Neural-network predictions for real and hypothetical materials (not calculations):

ML-DFT-HSE06 run on (101)-oriented Y2HfO5 surface in Pnma, #62, from the bulk band edges finished: electron affinity χ = 1.5 eV
ML-r2SCAN+U run on Ca3VO4 in Cmmm, (241) surface, from the bulk band edges finished: electron affinity χ = -0.2 eV
ML-DFT-HSE06 run on (0001)-oriented magnesium metagermanate surface in R-3, #148, from the bulk band edges finished: electron affinity χ = 0.7 eV
ML-DFT-r2SCAN run on (111)-oriented K2Ca(CO3)2 surface in Fdd2, #43, from the bulk band edges finished: electron affinity χ = 0.1 eV
ML-DFT-HSE06 run on (100)-oriented BaPr2Lu2O7 surface in Cmc21, #36, from the bulk band edges (remark: 4f levels left out) finished: electron affinity χ = -0.2 eV
ML-DFT-HSE06 run on MgSiN2 in Pna21, (011) surface, from the bulk band edges finished: electron affinity χ = 0.5 eV
ML-DFT-HSE06 run on Hf(Ge2S6)2 in I41/a, (110) surface, from the bulk band edges finished: electron affinity χ = 4.2 eV
ML-DFT-r2SCAN run on PbCuAsS3 in Pmn21, (100) surface, from the bulk band edges finished: electron affinity χ = 3.8 eV
ML-r2SCAN+rVV10 run on AgTc2F12 in P-1, (100) surface, from the bulk band edges finished: electron affinity χ = 7.8 eV
ML-r2SCAN+U run on (001)-oriented Ag2IrF6 surface in P42/mnm, #136, from the bulk band edges finished: electron affinity χ = 5.8 eV
ML-r2SCAN+U+rVV10 run on (100)-oriented InCrCl6 surface in C2, #5, from the bulk band edges finished: electron affinity χ = 5.1 eV
ML-DFT-HSE06 run on (0001)-oriented K4CaCl6 surface in R-3c, #167, from the bulk band edges finished: electron affinity χ = 0.3 eV
ML-DFT-HSE06 run on Na2HfCr2In2S9 in C2/m, (110) surface, from the bulk band edges finished: electron affinity χ = 3.7 eV
ML-DFT-r2SCAN run on (110)-oriented rhodium phosphate surface in Cmcm, #63, from the bulk band edges finished: electron affinity χ = 6.4 eV
ML-DFT-r2SCAN run on (112)-oriented Mg3Al2N4 surface in C2/c, #15, from the bulk band edges finished: electron affinity χ = 1.0 eV
ML-DFT-r2SCAN run on NdNbO4 in C2/c, (13-1) surface, from the bulk band edges (remark: 4f levels left out) finished: electron affinity χ = 2.4 eV